Estimates, from a fitted model

For each compound: ML-estimated volume per atom [Å³]; ML-estimated formation enthalpy per atom [eV per atom]; ML-estimated bulk modulus K [gigapascals]; ML-estimated melting temperature [K]; ML-estimated elastic modulus [gigapascals]
K₄Lu₂Si₃CO₁₃ is 14.35, -2.97, 73, 1559, 90
ScAgCO2F3 is 13.14, -2.44, 44.7, 842, 46
potassium tetrachloromanganate(II) is 27.5, -2.00, 22.5, 845, 27
Zr₂SbSe (space group P6₃/mmc, #194) is 21.8, -1.19, 108, 2072, 150
In₃SnO (space group Pm3̄m, #221) is 22.3, -0.50, 56, 614, 44
RbC₅H₅ (space group P2₁/c, #14) is 11.72, -0.04, 10.7, 519, 13
CsSmGeO₄ is 17.47, -2.74, 68, 1681, 80
CaNi₂S₃ is 16.99, -1.04, 72, 1405, 100
Rb₂W₃Br₈O₆ is 24.7, -1.54, 17.3, 670, 26
As₂I₂O₂F₁₁ is 15.89, -1.69, 15.4, 391, 22
Ti3Zn2O8 is 11.11, -2.84, 159, 1716, 180
K₂NiSe₂ is 27.9, -0.95, 24.7, 1062, 30
GaBiRh (space group F4̄3m, #216) is 19.73, -0.37, 112, 1040, 90
Sr₂SbN₂ is 21.6, -0.73, 57, 1345, 80
K₂CuH₄ is 17.30, -0.18, 15.2, 622, 23
LiCSe₂ is 19.81, -0.30, 21.6, 649, 27
H₇C₈ClO₂ is 10.39, -0.16, 12.0, 445, 15
Y₂GeTe₃ is 29.1, -1.28, 47.4, 1607, 67
MgHfNi₂Bi₂ is 19.66, -0.44, 98, 1301, 130
RbMoAsO₆ is 15.40, -1.86, 49.3, 1069, 75
CuMoH₈C₂Br₂O₄ is 12.06, -0.78, 17.5, 554, 25
K₃Tl₂Bi₅S₁₀ is 27.2, -0.62, 35.4, 1028, 49
Cu₂NbH₇PbO₉ is 9.86, -1.32, 52, 870, 68
Rb₀.₉₇Cs₀.₀₃ is 91.1, -0.01, 2.41, 312, 1.9
Nd2InSi2 (space group P4/mbm) is 23.4, -0.76, 72, 1589, 100
Na7CoH2C4O12F4 is 11.63, -1.96, 46.7, 848, 52
Eu2B5F21 (space group P41212) is 12.98, -3.40, 24.6, 636, 42
Na4V6H2RuO13 is 10.49, -2.19, 111, 1434, 140
Cs2ZnRu(ZrN)6 is 16.78, -1.36, 122, 2052, 170
Fe2AsH7C5NO9 is 11.99, -0.84, 28.3, 622, 36
BaCuLaSe₃ is 27.2, -1.83, 46.4, 1509, 62
strontium pyroarsenate is 14.86, -2.39, 73, 1491, 90